Estimated by a model fitted to DFT

Formula & Symmetry & Case & Theory & Remark & Result \\
\hline
zinc-blende ZnS & - & Mg substituting for Zn paired with a Cu interstitial & surrogate HSE06 & shallow levels aren't counted & position of the +1/-1 level above the VBM 2.87 eV \\
monoclinic Ga2O3 & - & N_O-Fe_i pair & ML-HSE06 & shallow levels aren't counted & transition level above valence band (+1/0) 2.77 eV \\
rutile SnO2 & P42/mnm & Zn on Sn's site next to interstitial K & surrogate HSE06 & shallow levels aren't counted & thermodynamic charge transition level (+1/0) from the valence band 0.59 eV \\
zircon, ZrSiO4 & - & Ga at a site normally held by Si with N occupying one O site as its nearest neighbour & surrogate HSE06 & shallow levels aren't counted & ε(+1/0) above the valence band maximum 1.78 eV \\
2H-AlN & - & Zn-on-Al substitution adjacent to Zn on the Al sublattice & ML-predicted HSE06 & shallow levels aren't counted & transition level above valence band (0/-1) 0.81 eV \\
monoclinic HfO2 & - & complex of a vacancy on the O site and interstitial Cu & estimated HSE06 & shallow levels aren't counted & ε(0/-1) above the valence band maximum 4.93 eV \\
wurtzite ZnO & - & single Cu interstitial and the As-on-Zn substitution side by side & ML-predicted HSE06 & shallow levels aren't counted & +4/+2 level relative to the VBM 0.75 eV \\
In0.5Ga0.5As, with In and Ga in alternate (001) planes (the real alloy is mostly random) & - & La at an In site paired with Nb replacing a Ga atom & ML-estimated HSE06 & shallow levels aren't counted & energy of the +2/0 transition above the valence band top 0.34 eV \\